# Machine-learning estimates (not first-principles results)

Formula  Symmetry  Case  Theory  Remark  Result
La48Sc32Se20 glass  -  -  ML-r²SCAN with HSE06's shift  a learned potential made the glass; this method failed a lab check  estimated Tauc gap 2.45 eV
YSb3Te6  P21/m  -  ML-HSE06, on the structure from r²SCAN+rVV10  -  electronic permittivity in HSE06 16.5
Bi2MgO6(110) (P42/mnm)/NaBr(100) (Fm-3m) interface  -  -  ML-r²SCAN+rVV10 with HSE06 band edges  -  valence offset (film less substrate) -0.65 eV
amorphous Al0.8Sm0.2O1.5 on 4H-SiC  -  -  ML-r²SCAN with hybrid band edges  a learned potential made the glass; this method failed a lab check; 4f levels left out  electron barrier 0.93 eV
ScAlZrS5  Amm2  (011) slab  ML-r2SCAN  -  surface energy 0.38 J/m²
Ag6SiO4(SeO4)  I41/amd  neutral silver vacancy, μ_Ag at the Ag-rich limit  ML-r2SCAN  -  formation energy 0.70 eV
(Ta2O5)0.681(HfO2)0.319 glass  -  -  ML-r²SCAN+rVV10  a learned potential made the glass  Young's modulus 99 GPa
CdNb2O6  Pbcn  (111) slab, from the bulk band edges  ML-r2SCAN  -  ionization potential 7.64 eV
ordered LaTa0.5Nb0.5ON2  P1  -  ML-r2SCAN  -  estimated band gap 1.47 eV
Fe21Si2B6  Fm-3m  one iron and one silicon atom with their lattice sites swapped, charge: 0  ML-r2SCAN  -  energy to exchange two nearby atoms 0.30 eV
K3SbSe3  P213  -  ML-r2SCAN  -  electronic permittivity by r2SCAN 4.16
Y6Cu9Bi2As4Pd18  C2/m  -  ML-r2SCAN  -  shear modulus 39.9 GPa